ML-r2SCAN+rVV10 predicts that a Zn (0001) coating on Sn-terminated Ti2SnC (0001) (remark: this method failed a lab check) has a work of separation of 1.2 J/m². ML-r2SCAN+rVV10 gives Au(001) on Sr-ended SrHfO3(010) (orthorhombic perovskite structure) (remark: this method failed a lab check) a work of separation of 0.9 J/m². ML-r2SCAN+rVV10 gives CuPd(110) on Mo-ended Mo3Si(001) (A15 structure) (remark: this method failed a lab check) a work of separation of 3.8 J/m². ML-r2SCAN+rVV10 gives AgMg(110) on WO3(001) (monoclinic tungsten trioxide structure) (remark: this method failed a lab check) a work of separation of 1.6 J/m². ML-r2SCAN+rVV10 predicts that Sn(100) on B-ended MgB2(0001) (aluminium diboride structure) (remark: this method failed a lab check) has a work of separation of 2.2 J/m². ML-r2SCAN+rVV10 gives Be(0001) on ZrC(110) (rock salt structure) (remark: this method failed a lab check) a work of separation of 3.8 J/m². ML-r2SCAN+rVV10 predicts that Ir(111) on ZnF2(110) (rutile structure) (remark: this method failed a lab check) has a work of separation of 0.7 J/m². ML-r2SCAN+rVV10 predicts that a Sn (100) coating on Sc2Si2O7 (111) (remark: this method failed a lab check) has a work of separation of 0.4 J/m². ML-r2SCAN+rVV10 predicts that Li(110) on TiSi2(001) (C49 structure) (remark: this method failed a lab check) has a work of separation of 1.9 J/m². ML-r2SCAN+rVV10 predicts that an Au (001) coating on TiSi (001) (remark: this method failed a lab check) has a work of separation of 2.8 J/m². ML-r2SCAN+rVV10 predicts that Ga(010) on Na2O(110) (antifluorite structure) (remark: this method failed a lab check) has a work of separation of 1.2 J/m². ML-r2SCAN+rVV10 gives a Ta (110) coating on LaAlO3 (10−14) (remark: this method failed a lab check) a work of separation of 2.1 J/m². ML-r2SCAN+rVV10 gives a Ru (0001) coating on LaAlO3 (10−14) (remark: this method failed a lab check) a work of separation of 1.5 J/m². ML-r2SCAN+rVV10 gives a V (110) coating on Zr-terminated CaZrO3 (010) (remark: this method failed a lab check) a work of separation of 2.3 J/m². ML-r2SCAN+rVV10 gives Au(111) on Li3PO4(010) (lithiophosphate structure) (remark: this method failed a lab check) a work of separation of 0.5 J/m². ML-r2SCAN+rVV10 predicts that Pt3Sn(111) on LiYF4(101) (scheelite structure) (remark: this method failed a lab check) has a work of separation of 0.5 J/m². ML-r2SCAN+rVV10 gives an Ag (001) coating on Si-terminated La2SiO5 (010) (remark: this method failed a lab check) a work of separation of 0.7 J/m². ML-r2SCAN+rVV10 predicts that Ru(0001) on MoC(10−11) (tungsten carbide structure) (remark: this method failed a lab check) has a work of separation of 4.6 J/m². ML-r2SCAN+rVV10 gives a Pt3Sn (111) coating on MoSi2 (001) (remark: this method failed a lab check) a work of separation of 3.5 J/m². ML-r2SCAN+rVV10 predicts that a Sn (100) coating on ZrC (110) (remark: this method failed a lab check) has a work of separation of 2.7 J/m². ML-r2SCAN+rVV10 gives a Cu3Au (111) coating on PbF2 (111) (remark: this method failed a lab check) a work of separation of 0.6 J/m². ML-r2SCAN+rVV10 predicts that Zr(0001) on TaN-ended Ta2N(−12−11) (ε-Fe2N structure) (remark: this method failed a lab check) has a work of separation of 4.1 J/m². ML-r2SCAN+rVV10 predicts that a Sc (0001) coating on ZrC (110) (remark: this method failed a lab check) has a work of separation of 4.5 J/m². ML-r2SCAN+rVV10 predicts that an Ag (001) coating on BaO (110) (remark: this method failed a lab check) has a work of separation of 0.9 J/m². ML-r2SCAN+rVV10 gives a Cr (110) coating on 4H-type SiC (11−20) (remark: this method failed a lab check) a work of separation of 3.7 J/m². ML-r2SCAN+rVV10 gives a TiAl (101) coating on WSi2 (110) (remark: this method failed a lab check) a work of separation of 3.9 J/m². ML-r2SCAN+rVV10 gives a Zn (0001) coating on NaTaO3 (010) (remark: this method failed a lab check) a work of separation of 0.5 J/m². ML-r2SCAN+rVV10 predicts that a CuPd (110) coating on TiAl-terminated Ti3AlC (001) (remark: this method failed a lab check) has a work of separation of 3.8 J/m². ML-r2SCAN+rVV10 predicts that a Li (110) coating on NbN (110) (remark: this method failed a lab check) has a work of separation of 2.5 J/m². ML-r2SCAN+rVV10 predicts that Re(0001) on BaF2(110) (fluorite structure) (remark: this method failed a lab check) has a work of separation of 0.5 J/m². ML-r2SCAN+rVV10 gives a Pb (001) coating on MoN (10−11) (remark: this method failed a lab check) a work of separation of 1.6 J/m². ML-r2SCAN+rVV10 gives a TiAl (101) coating on PtCoO2 (11−20) (remark: this method failed a lab check) a work of separation of 4.2 J/m².